Note: every value here is a machine-learned estimate of the named method's result; none was calculated or measured. Some random noise has been added.

System: substitutional manganese on the aluminum site next to a vanadium interstitial in theta-alumina; functional: surrogate HSE; binding energy (positive if they attract) (between neutral defects): 3.8 eV.
Density functional theory with surrogate HSE puts the binding energy (positive if they attract) (between neutral defects) for the S–Bi complex (S$_\text{N}$–Bi$_\text{N}$) in h-BN (P6$_{3}$/mmc) at 0.8 eV.
This section concerns an In–vacancy defect pair (In_{Ca}–V_{F}) in CaF2 (Fm-3m), whose pair binding energy for neutral defects (positive = bound) in surrogate HSE is -0.3 eV.
For the E_bind (> 0 is attractive) for neutral pair from neutral constituents for the Nb-Fe pair (Nb_i–Fe_i) in h-BN, the surrogate HSE value is about 2.0 eV.
As for interstitial sulfur complexed with a scandium dopant on a zirconium site (S_i–Sc_Zr) in HZO (Pc, No. 7, an ordered alloy), the binding energy (positive if they attract) (between neutral defects) with surrogate HSE comes out at 1.6 eV.
Evaluating the pair binding energy (energy released on pairing) for neutral defects for Mo in an interstitial position adjacent to Ta in an interstitial position in zircon (ZrSiO4) with surrogate HSE gives about 1.3 eV.
Density functional theory with surrogate HSE puts the Eb (neutral defects, > 0 is attractive) for Si on O's site next to interstitial W in rutile SnO2 (P42/mnm) at -0.35 eV.
Question: For Ta at an interstitial site next to B-site W in zinc-blende boron arsenide, what is the binding energy (positive if they attract) (between neutral defects) in surrogate HSE? Answer: 1.95 eV.
The E_bind for neutral pair from neutral constituents (positive if bound) for a vacancy of La next to interstitial C in hexagonal La2O3 (P-3m1), according to surrogate HSE, is about 4.5 eV.
The surrogate HSE number for the binding energy (positive if they attract) (between neutral defects) of a C substitutional on As next to a H interstitial (C_As–H_i) in zinc-blende AlAs is 2.40 eV.
For a vacancy of Se next to Fe on Zn's site in zinc-blende ZnSe (F-43m), surrogate HSE gives the pair binding energy (positive means attraction) for neutral pair from neutral constituents as about 1.0 eV.
